Al0.875Ga0.125P0.1875Sb0.8125/Al0.1875Ga0.8125As0.75P0.25 heterostructure (substrate: In0.875Al0.125As(110)) by ML-HSE06 with spin–orbit coupling -> predicted band gap of Al0.875Ga0.125P0.1875Sb0.8125 1.3 eV
In0.125Ga0.875As0.8125P0.1875/Al0.3125Ga0.6875As0.1875P0.8125 heterostructure (substrate: GaP(001)) by ML-HSE06 with spin–orbit coupling -> predicted band gap of In0.125Ga0.875As0.8125P0.1875 1.4 eV
InGaAs (In fraction 0.5)/indium arsenide heterostructure (substrate: InAs(110)) by ML-HSE06 with spin–orbit coupling -> predicted band gap of In0.5Ga0.5As 0.26 eV
In0.5Al0.5As0.8125Sb0.1875/CdS0.75Se0.125Te0.125 heterostructure (substrate: In0.875Al0.125As(001)) by ML-HSE06 with spin–orbit coupling -> predicted band gap of In0.5Al0.5As0.8125Sb0.1875 1.1 eV
In0.3125Al0.6875As0.1875P0.8125/GaAsP (P fraction 0.1875) heterostructure (substrate: GaAs(001)) by ML-HSE06 with spin–orbit coupling -> predicted band gap of In0.3125Al0.6875As0.1875P0.8125 2.1 eV
In0.1875Ga0.8125As0.25Sb0.75/InAlP (In fraction 0.875) heterostructure (substrate: InP(001)) by ML-HSE06 with spin–orbit coupling -> predicted band gap of In0.1875Ga0.8125As0.25Sb0.75 0.47 eV
In0.0625Al0.6875Ga0.25As0.1875Sb0.8125/InAsSb (Sb fraction 0.1875) heterostructure (substrate: GaAs0.1875Sb0.8125(110)) by ML-HSE06 with spin–orbit coupling -> predicted band gap of In0.0625Al0.6875Ga0.25As0.1875Sb0.8125 1.3 eV
indium phosphide/InGaP (In fraction 0.625) heterostructure (substrate: GaSb(001)) by ML-HSE06 with spin–orbit coupling -> predicted band gap of InP 0.9 eV
In0.4375Al0.0625Ga0.5As/InP on InP(110) by ML-HSE06 with spin–orbit coupling -> predicted band gap of In0.4375Al0.0625Ga0.5As 0.7 eV
gallium arsenide/In0.25Al0.3125Ga0.4375As0.0625P0.9375 heterostructure (substrate: Ge(110)) by ML-HSE06 with spin–orbit coupling -> predicted band gap of GaAs 1.3 eV
Hg0.125Zn0.875S0.375Te0.625/Al0.25Ga0.75As0.75Sb0.25 heterostructure (substrate: GaAs(001)) by ML-HSE06 with spin–orbit coupling -> predicted band gap of Hg0.125Zn0.875S0.375Te0.625 1.5 eV
Hg0.3125Mg0.6875S0.0625Se0.9375/GaAsP (P fraction 0.125) heterostructure (substrate: GaAs(001)) by ML-HSE06 with spin–orbit coupling -> predicted band gap of Hg0.3125Mg0.6875S0.0625Se0.9375 1.9 eV
InAsSb (Sb fraction 0.1875)/In0.5625Al0.3125Ga0.125As0.8125Sb0.1875 heterostructure (substrate: InP(110)) by ML-HSE06 with spin–orbit coupling -> predicted band gap of InAs0.8125Sb0.1875 0.15 eV
InGaAs (In fraction 0.5625)/In0.125Al0.875P0.75Sb0.25 heterostructure (substrate: InP(110)) by ML-HSE06 with spin–orbit coupling -> predicted band gap of In0.5625Ga0.4375As 0.6 eV
germanium/SiGe (Ge fraction 0.5) heterostructure (substrate: GaAs0.8125Sb0.1875(110)) by ML-HSE06 with spin–orbit coupling -> predicted band gap of Ge 0.47 eV
ZnCdSe (Zn fraction 0.1875)/In0.875Ga0.125As0.375P0.625 heterostructure (substrate: Zn0.125Cd0.875Se(001)) by ML-HSE06 with spin–orbit coupling -> predicted band gap of Zn0.1875Cd0.8125Se 1.5 eV
AlP/AlAs0.1875P0.8125 on GaAs(001) by ML-HSE06 with spin–orbit coupling -> predicted band gap of AlP 1.9 eV
In0.8125Al0.1875As/In0.5625Al0.4375As0.75Sb0.25 on GaSb(001) by ML-HSE06 with spin–orbit coupling -> predicted band gap of In0.8125Al0.1875As 0.54 eV
Ge/AlAs0.75Sb0.25 on InP(110) by ML-HSE06 with spin–orbit coupling -> predicted band gap of Ge 0.23 eV
gallium antimonide/In0.6875Al0.3125As0.875Sb0.125 heterostructure (substrate: InP(001)) by ML-HSE06 with spin–orbit coupling -> predicted band gap of GaSb 0.7 eV
InGaAs (In fraction 0.25)/InAlP (In fraction 0.1875) heterostructure (substrate: AlP(110)) by ML-HSE06 with spin–orbit coupling -> predicted band gap of In0.25Ga0.75As 0.8 eV
indium phosphide/Al0.4375Ga0.5625As0.4375Sb0.5625 heterostructure (substrate: GaAs(001)) by ML-HSE06 with spin–orbit coupling -> predicted band gap of InP 1.4 eV
HgMgTe (Hg fraction 0.5)/Hg0.3125Mg0.6875S0.0625Se0.125Te0.8125 heterostructure (substrate: CdTe(001)) by ML-HSE06 with spin–orbit coupling -> predicted band gap of Hg0.5Mg0.5Te 1.2 eV
ZnCdSe (Zn fraction 0.3125)/In0.5625Al0.4375As0.5625P0.4375 heterostructure (substrate: InP(001)) by ML-HSE06 with spin–orbit coupling -> predicted band gap of Zn0.3125Cd0.6875Se 1.5 eV